Estimates for ideal, clean interfaces

orthorhombic ruthenium diantimonide (010) with a β-Mn-type Mo3Al2C(100) overlayer | surrogate r2SCAN+rVV10 (remark: this method failed a lab check: work of separation) | W_sep: 2.4 J/m²
iridium(111)/sodium tantalate (010) | surrogate r2SCAN+rVV10 (remark: this method failed a lab check: a work of adhesion's change between two substrates) | W_sep: 0.8 J/m²
rhombohedral RbSmO2(0001) with a zircon-type terbium vanadate (100) overlayer | surrogate r2SCAN+rVV10 | W_sep: 0.6 J/m²
Pm-3m PrHg(110) on Pm-3m ScPd3(110) | surrogate r2SCAN+rVV10 | W_sep: 3.2 J/m²